A fitted model's guesses (not simulated directly).

Q: What does ML-r2SCAN+rVV10 give for a film of hexagonal BeO(10-10) on tetragonal CuBSe2(101) (remark: this method failed a lab check)?
A: The ideal work of separation (W_sep) is 0.6 J m⁻².

Q: What does ML-r2SCAN+rVV10 give for Pm-3m FeNi3(110) on Cmcm Y3Ge4(001) (remark: this method failed a lab check)?
A: The ideal work of separation (W_sep) is 3.6 J m⁻².